Estimated by a model fitted to DFT

ML-estimated HSE06 predicts that S on O's site next to Zr on Al's site in α-Al2O3 has a charge-conserving binding energy for S_O(+2) + Zr_Al(+1) → S_O–Zr_Al(+3) of -0.44 eV. surrogate HSE06 gives La on Hf's site next to W on Hf's site in polar orthorhombic HfO2 a neutral complex dissociation energy of 3.08 eV. ML-HSE06 gives a Ba atom occupying a Mo site paired with Sc substituting for Mo in bulk 2H-MoS2 an energy released by the reaction Ba_Mo(0) + Sc_Mo(-1) + h⁺ → Ba_Mo–Sc_Mo(0) of 1.22 eV. ML-estimated HSE06 gives the Ga-on-C substitution paired with an extra Fe atom between lattice sites at nearest-neighbour distance in 4H-SiC a binding energy of the -1 complex of 0.32 eV. ML-estimated HSE06 predicts that As at a site normally held by O in the first coordination shell of S occupying one O site in quartz (SiO2) in P3221 has a binding energy (positive if they attract) (Fermi level at mid-gap) of 0.67 eV. ML-estimated HSE06 gives the Cu_i-Cu_i complex in BN in F-43m a binding energy, neutral complex from neutral partners of 2.1 eV. ML-HSE06 gives the La_Al-Mn_Al complex in wurtzite AlN in P63mc an equilibrium binding energy at the conduction band's bottom of 0.11 eV. surrogate HSE06 gives an extra Cl atom between lattice sites as a nearest neighbour of one Cr atom in an interstitial position in wurtzite GaN an association energy for Cl_i(0) + Cr_i(+1) → Cl_i–Cr_i(+1) of 1.13 eV.